Predictions of a model fitted to DFT (not simulated directly).

| crystal | method | valence band discontinuity ΔEv (positive if higher in the film) [eV] |
|---|---|---|
| CeO2(111) grown on HgCdTe2(001) [zincblende (100)] | ML-r2SCAN+rVV10 with HSE06 band edges | -2.53 |
| Fm-3m LiBr(100) on I-42d CuGaSe2(110) | ML-r2SCAN+rVV10 with HSE06 band edges | -2.23 |